Pd₂B/Si(111) interface, with N segregated at the interface
functional: ML-DFT-r2SCAN
interface energy: -0.23 J/m²

Al3Zr on amorphous HfSiO4 with 7 O/nm² between them
functional: ML-DFT-r2SCAN
remark: a learned potential made the glass; this method failed a lab check
effective work function: 3.79 eV